A fitted model's guesses (not calculations)

Compound  Functional  Remark  Electron barrier [eV]
LuSi on O-terminated diamond(111)  ML-r²SCAN with HSE06 band edges  this method failed a lab check  3.38
ErZn12 on Ga2AsSb(110)  ML-r²SCAN with HSE06 band edges  this method failed a lab check; 4f levels left out  0.09
VN/ZnS (001)  ML-r²SCAN with HSE06 band edges  this method failed a lab check  1.42
Ni₂Ge/β-Ga₂O₃ (001)  ML-r²SCAN with HSE06 band edges  this method failed a lab check  0.97
ScPt₃/AlGaN₂ (0001̄)  ML-r²SCAN with HSE06 band edges  this method failed a lab check  1.76
Ti₂Pd₃/AlGaN₂ (0001)  ML-r²SCAN with HSE06 band edges  this method failed a lab check  1.29
ScGa/InAlP₂ (001)  ML-r²SCAN with HSE06 band edges  this method failed a lab check  0.85
AuCu/diamond (110)  ML-r²SCAN with HSE06 band edges  this method failed a lab check  3.93
TiZn₃/AlGaN₂ (0001̄)  ML-r²SCAN with HSE06 band edges  this method failed a lab check  1.90
Ta₅B₆/AlGaSb₂ (001)  ML-r²SCAN with HSE06 band edges  this method failed a lab check  0.52
ScNiGa₂/Si (100), with interfacial Pd  ML-r²SCAN with HSE06 band edges  this method failed a lab check  0.32
Sr₅Ge₃/AlGaN₂ (0001)  ML-r²SCAN with HSE06 band edges  this method failed a lab check  0.92